To the reader: each result here is what a machine-learned model estimates the named functional would give, not a calculation or measurement. Some random noise has been added.

Turning to Co on the Sc sublattice and the Te_O substitutional defect in adjacent positions in the Sc2O3 lattice, the ML-HSE06 association energy (energy released on pairing, with all species neutral) amounts to 2.3 eV.
Checked the ML-HSE06 neutral-pair binding energy for Ge substituting for Ga immediately neighbouring an interstitial Na atom in Ga2O3 (C2/m) and got 0.54 eV.
The ML-HSE06 value of the neutral-pair binding energy (positive when the pair is more stable than its separate neutral parts) for Se occupying one N site and Ti substituting for Ga side by side in wurtzite GaN is 0.7 eV.
The ML-HSE06 binding energy (drop in energy from two distant neutral defects to one neutral pair) for Co at an interstitial site and Re occupying one Ce site in adjacent positions in the CeO2 (Fm-3m) lattice is 2.43 eV.
ML-HSE06 association energy (energy released on pairing, with all species neutral) for monolayer MoTe2 containing O substituting for Mo and the Cu adatom as nearest neighbours: 2.06 eV.
In ML-HSE06, the defect binding energy (pair and separate parts all uncharged, positive means bound) associated with one Au atom in an interstitial position in the first coordination shell of a single B atom replacing Zn in ZnSe is 2.0 eV.
